Estimates, from a fitted model

# ML-estimated volume per atom [Å^3]; ML-estimated modulus of compression [GPa]; ML-estimated hardness [GPa]
B5 Pr1 is 10.41 169 24.5
C4 Cl8 F10 Nb2 O3 is 18.81 9.6 1.52
V2O2F3 is 11.61 65 6.3
B10 Co29 Ge4 Lu3 is 10.67 210 11.4
NdNaSb is 28.8 43.0 2.58
In0.0115Fe2.608Ni0.3705O4 is 10.27 195 8.6
C1 N1 Y3 is 18.56 113 8.2
LiSmGeO4 is 11.99 116 6.7
CsBr0.99F0.01 is 39.8 15.8 0.158
Br6 Nb1 Te2 is 32.9 13.1 0.98
As4 Ho1 Ni4 Zr2 is 15.79 136 5.7
RbLi5H4SO7 is 11.04 29.5 1.36
As3 C3 Cs1 Hg1 S3 is 25.4 12.3 1.43
V2MgH4C4Br2O6 is 13.36 28.1 4.24
Ba1 Br1 H2 I2 Mg2 S2 is 25.9 20.4 1.29
Gd2MoS3O12 is 13.23 55 3.90
Nb1 Tl3 is 23.0 70 1.09
HfSn2Pd is 20.2 116 3.13
Pb5S3IBr3 is 29.7 26.7 0.55
GdAsIr (P21/c) is 19.69 130 5.5
CdLi2Se4Si is 23.6 42.8 1.90
B1 Ca1 Cd1 H3 O10 P2 is 10.28 72 4.36
Fe2 Gd2 O19 S3 Zr2 is 12.90 97 5.7
Ba4BHN4 is 19.69 48.5 3.49